These notes report only estimates from a machine-learned model of what the named methods would give, not calculations or measurements. Some random noise has been added.

For the pair binding energy (neutral defects, positive if bound) of interstitial H next to interstitial Li in zinc-blende SiGe (F-43m, an ordered alloy), surrogate HSE06 yields 1.0 eV.
[surrogate HSE06] The total binding energy for a vacancy decorated with three In and one Ga on adjacent substitutional sites in α-germanium (remark: all defects neutral) is about 3.89 eV.
For the defect in diamond-cubic Ge made by adding an extra Cu atom between lattice sites to the vacancy-dopant cluster AsV, surrogate HSE06 gives the interstitial detachment energy (cost of moving the added interstitial far from the cluster, all species neutral) as 3.3 eV.
Property: E_bind for neutral pair from neutral constituents (energy cost of separating the pair); system: the (N_i + N_i) complex in diamond cubic Si (No. 227); surrogate HSE06 value: 0.9 eV.
The value we adopt for the surrogate HSE06 neutral-interstitial binding energy of Ru at an interstitial site held at the dopant-decorated vacancy Si3V in α-germanium is 4.35 eV.
Note that the surrogate HSE06 complex binding energy for neutral pair from neutral constituents (positive = bound) for a F<sub>i</sub>-Nb<sub>i</sub> pair in diamond cubic Si is about 1.0 eV.
We consider a vacancy whose nearest neighbours include one C in diamond-cubic Ge (Fd-3m) with interstitial Cl attached (remark: all defects neutral), for which the surrogate HSE06 interstitial-to-cluster binding energy is 3.1 eV.
The surrogate HSE06 data give the association energy (isolated defects minus complex) for neutral pair from neutral constituents for Al on Si's site next to interstitial W in diamond cubic Si (Fd-3m) as 1.69 eV.
Based on surrogate HSE06, the pair binding energy (energy cost of separating the pair) for neutral pair from neutral constituents for interstitial Au next to interstitial W in zinc-blende SiGe (F-43m, an ordered alloy) is estimated at 0.8 eV.
Our surrogate HSE06 estimate of the binding energy Eb for neutral pair from neutral constituents (isolated defects minus complex) for the Cu_{i}-Br_{Si} associate in zinc blende SiGe (ordered alloy phase) is 1.2 eV.
The complex binding energy (positive if bound) for neutral pair from neutral constituents for Br on Si's site next to Cd on Ge's site in zinc-blende SiGe (F-43m, an ordered alloy), according to surrogate HSE06, is 2.49 eV.
Surrogate HSE06 puts the total binding energy for a cluster of one B and two Be substituted next to a vacancy in diamond cubic Si (Fd-3m) (remark: all defects neutral) at 3.56 eV.
The entry for the Zn3V cluster in diamond-cubic germanium after capturing the Li_i defect records the surrogate HSE06 capture energy (drop in energy on adding one neutral interstitial to the neutral cluster) as about 1.2 eV.
We consider Ru on Si's site next to Y on Ge's site in zinc-blende SiGe (F-43m, an ordered alloy), for which the surrogate HSE06 binding energy (positive if they attract) (between neutral defects) is 2.36 eV.
The binding energy of the complex (neutral defects, positive means attraction) for W on Si's site next to interstitial Mn in diamond cubic Si (Fd-3m), according to surrogate HSE06, is 2.5 eV.
The surrogate HSE06 functional places the binding energy for neutral pair from neutral constituents (positive = bound) for Co at an interstitial site paired with substitutional Sb in α-Ge at 0.4 eV.
Surrogate HSE06 | a complex of a substitutional S impurity at the Ge site and interstitial Co (S$_{\mathrm{Ge}}$–Co$_{\mathrm{i}}$) in zinc-blende Si$_{0.5}$Ge$_{0.5}$ (F$\bar{4}$3m, an ordered alloy) | binding energy for neutral defects (positive = bound) | 1.5 eV
Our surrogate HSE06 estimate of the total binding energy for a monovacancy with three Al and one P substituted in its first shell in Si-I (remark: all defects neutral) is about 4.9 eV.
